Estimated by a model fitted to DFT

formula	theory	remark	work of separation [J/m²]
TiSi2(111) [Fddd]/bcc Li(110) stack	ML-r2SCAN+rVV10	-	1.86
K(110)–CaSnO3(001) interface	ML-r2SCAN+rVV10	this method failed a lab check: a work of adhesion's change between two substrates	1.11